Learned estimates of DFT results for known or invented materials:

[ML-DFT (r2SCAN)] BiSc₃Se₂ (Cmcm): electron-phonon resistivity at 300 K = 68 μΩ-cm
[ML-DFT (PBEsol)] Mg₇LaPt₈ (Pm3̄m): electron-phonon resistivity at 300 K = 8.2 μΩ-cm
[ML-DFT (r2SCAN)] Mo₃Ga₂N₂ (P6̄m2): electron-phonon resistivity at 300 K = 39.3 μΩ-cm
[ML-DFT (r2SCAN)] AlCoNi₁₅B₁₀ (Cmcm): electron-phonon resistivity at 300 K = 36.0 μΩ-cm
[ML-DFT (r2SCAN)] TiNb (P4/nmm): electron-phonon resistivity at 300 K = 60 μΩ-cm
[ML-DFT (r2SCAN)] LaMg₆Ge₂ (P4/n): electron-phonon resistivity at 300 K = 28.5 μΩ-cm
[ML-DFT (r2SCAN)] Pr₈Pu₂BeAl₂Si₉ (P4/mmm): electron-phonon resistivity at 300 K = 124 μΩ-cm
[ML-DFT (PBEsol)] CrO2 (P42/mnm): electron-phonon resistivity at 300 K = 49 μΩ-cm
[ML-DFT (r2SCAN)] Nb2Se (P4/nmm): electron-phonon resistivity at 300 K = 140 μΩ-cm
[ML-PBEsol+SOC] Sr₁₅Ge₇BiPt₈ (Pmm2): electron-phonon resistivity at 300 K = 87 μΩ-cm
[ML-DFT (PBEsol)] Ca₂Hf₁₂RhN₁₃ (R3̄m): electron-phonon resistivity at 300 K = 32.6 μΩ-cm
[ML-PBEsol+SOC] Y5MgAu6 (Immm): electron-phonon resistivity at 300 K = 44.6 μΩ-cm
[ML-DFT (PBEsol)] Cr₂SiOSe₄ (Pmc2₁): electron-phonon resistivity at 300 K = 68 μΩ-cm
[ML-PBEsol+SOC] AlZn₃In₁₅B₂N₁₉ (P6₃/mmc): electron-phonon resistivity at 300 K = 33.9 μΩ-cm
[ML-DFT (r2SCAN)] Sc₄HfAu₅ (P4/mmm): electron-phonon resistivity at 300 K = 31.8 μΩ-cm
[ML-DFT (r2SCAN)] BaSb2 (Fm-3m): electron-phonon resistivity at 300 K = 67 μΩ-cm